# Machine-learning estimates for known or invented materials (not simulated directly)

With ML-r2SCAN+rVV10, we obtain for amorphous InSbTe (atomic ratio In:Sb:Te = 4:10:86) (remark: a learned potential made the glass) a density of 5.8 g/cm³.
With ML-r2SCAN, we obtain for crystalline Ru3Pd in contact with a-HfSiO4 (remark: a learned potential made the glass; this method failed a lab check) an effective work function of 5.0 eV.